Predictions of a model fitted to DFT for possibly hypothetical materials (not first-principles results)

Formula	Symmetry	Theory	Modulus of rigidity (G) [GPa]
ZrNi3	Pm-3m	ML-r²SCAN	80